Machine-learning estimates, not calculations

formula; method; remark; ideal work of separation [J/m2]
TaSe3(001) (P2_1/m)/HfTe3(001) (P2_1/m) interface; surrogate r2SCAN+rVV10; -; 0.3
I4/mmm TaNi2(112) on Fd-3m YRh2(110); surrogate r2SCAN+rVV10; -; 4.41
Cu(111) (Fm-3m)/ScPt(110) (Pm-3m) interface; surrogate r2SCAN+rVV10; -; 2.86
TaMoN(001) (P4/nmm)/LaSeF(10-12) (P6_3/mmc) interface; surrogate r2SCAN+rVV10; this method failed a lab check: work of separation; 1.01
CuInS2(110) (I-42d)/BeTe(110) (F-43m) interface; surrogate r2SCAN+rVV10; -; 1.3
CoGa(110) (Pm-3m)/MgB7(010) (Imma) interface; surrogate r2SCAN+rVV10; this method failed a lab check: work of separation; 2.23
Y2GeO5(20-1) (C2/c)/Ca2ZnN2(110) (I4/mmm) interface; surrogate r2SCAN+rVV10; -; 1.25
TmIn3(111) (Pm-3m)/Ni(111) (Fm-3m) interface; surrogate r2SCAN+rVV10; -; 3.06